## monolayer WS2 on HfTe2
ML-r2SCAN+rVV10 results
unrelaxed work of separation: 0.26 J/m²

## monolayer ZrS3 on W(110)
ML-r2SCAN+rVV10 results
unrelaxed work of separation: 4.91 J/m²

## monolayer SnSe in contact with V (110)
ML-r2SCAN+rVV10 results
unrelaxed work of separation: 4.39 J/m²

## monolayer ZrNCl in contact with Os (10-10)
ML-r2SCAN+rVV10 results
unrelaxed work of separation: 0.46 J/m²

## monolayer WSSe (S side down) on Sb(0001)
ML-r2SCAN+rVV10 results
unrelaxed work of separation: 0.25 J/m²

## monolayer BiOI in contact with VTe2
ML-r2SCAN+rVV10 results
unrelaxed work of separation: 0.23 J/m²

## monolayer Bi2Se3 in contact with PtTe
ML-r2SCAN+rVV10 results
unrelaxed work of separation: 0.31 J/m²

## monolayer ZrNCl in contact with Cu (110)
ML-r2SCAN+rVV10 results
unrelaxed work of separation: 0.51 J/m²

## monolayer BiOCl in contact with Re (10-10)
ML-r2SCAN+rVV10 results
unrelaxed work of separation: 0.64 J/m²

## monolayer GaTe on CoSi2(111)
ML-r2SCAN+rVV10 results
unrelaxed work of separation: 0.33 J/m²

## monolayer GaTe in contact with HfN (100)
ML-r2SCAN+rVV10 results
unrelaxed work of separation: 1.22 J/m²

## monolayer WSe2 in contact with Cu (110)
ML-r2SCAN+rVV10 results
unrelaxed work of separation: 0.89 J/m²

## monolayer SnO in contact with 1T-TaS2
ML-r2SCAN+rVV10 results
unrelaxed work of separation: 0.24 J/m²

## monolayer antimonene in contact with Zn (10-10)
ML-r2SCAN+rVV10 results
unrelaxed work of separation: 0.43 J/m²

## monolayer InSe in contact with NiSi2 (110)
ML-r2SCAN+rVV10 results
unrelaxed work of separation: 0.33 J/m²

## monolayer ZrS3 on ZrSiSe
ML-r2SCAN+rVV10 results
unrelaxed work of separation: 0.30 J/m²

## monolayer arsenene in contact with AuAl2 (111)
ML-r2SCAN+rVV10 results
unrelaxed work of separation: 0.78 J/m²

## monolayer SnSe in contact with Cu (110)
ML-r2SCAN+rVV10 results
unrelaxed work of separation: 1.56 J/m²

## monolayer MoSSe (Se side down) in contact with IrTe2
ML-r2SCAN+rVV10 results
unrelaxed work of separation: 0.32 J/m²

## monolayer WSSe (S side down) on NiSi2(111)
ML-r2SCAN+rVV10 results
unrelaxed work of separation: 0.35 J/m²

## monolayer MoSe2 on Cd(10-10)
ML-r2SCAN+rVV10 results
unrelaxed work of separation: 0.43 J/m²

## monolayer PtSe2 on Td-WTe2
ML-r2SCAN+rVV10 results
unrelaxed work of separation: 0.27 J/m²

## monolayer MoTe2 on Au(111)
ML-r2SCAN+rVV10 results
unrelaxed work of separation: 0.77 J/m²

## monolayer phosphorene in contact with Sb (0001)
ML-r2SCAN+rVV10 results
unrelaxed work of separation: 0.31 J/m²